Machine-learning estimates, not calculations

Within ML-predicted r²SCAN+rVV10, orthorhombic Ti3B4(001) grown on tetragonal La2O2Te(101) (remark: this method failed a lab check: work of separation) is found to have a separation work of 0.9 J/m².

Within ML-predicted r²SCAN+rVV10, tetragonal FePt(101) grown on tetragonal BaMoO4(101) (remark: this method failed a lab check: work of separation) is found to have a separation work of 0.6 J/m².

Within ML-predicted r²SCAN+rVV10, cubic HfB12(100) grown on cubic LiBr(100) (remark: this method failed a lab check: work of separation) is found to have a separation work of 0.6 J/m².

Within ML-predicted r²SCAN+rVV10, Pm-3m VTc(110) on Pna21 ZnSiN2(010) (remark: this method failed a lab check: work of separation) is found to have a separation work of 3 J/m².

Within ML-predicted r²SCAN+rVV10, tetragonal CuAu(110) grown on bcc Na(100) is found to have a separation work of 1.4 J/m².

Within ML-predicted r²SCAN+rVV10, orthorhombic Ca2Si(001) grown on orthorhombic SrV2O6(001) is found to have a separation work of 1.1 J/m².

Fm-3m Pt(111) on Pm-3m KMgF3(110) was studied in ML-predicted r²SCAN+rVV10 (remark: this method failed a lab check: work of separation), where its separation work equals 0.6 J/m².

tetragonal Ta2Si(112) grown on cubic GeTe(111) was studied in ML-predicted r²SCAN+rVV10 (remark: this method failed a lab check: work of separation), where its separation work equals 2.5 J/m².

Al(001) on Ti-ended Ti5Si3(0001) (Mn5Si3 structure) was studied in ML-predicted r²SCAN+rVV10 (remark: this method has passed no lab check, and failed one on pairs that react), where its ideal work of separation (W_sep) equals 3 J/m².

Within ML-predicted r²SCAN+rVV10, tetragonal TiGa3(101) grown on cubic Si(100) (remark: this method failed a lab check: work of separation) is found to have a separation work of 2.5 J/m².

rhombohedral MoS2(0001) grown on rhombohedral CaGa2As2(11-20) was studied in ML-predicted r²SCAN+rVV10, where its separation work equals 0.3 J/m².

Pm-3n Nb3Te(111) on Fm-3m ZrO2(111) was studied in ML-predicted r²SCAN+rVV10 (remark: this method failed a lab check: work of separation), where its separation work equals 1.9 J/m².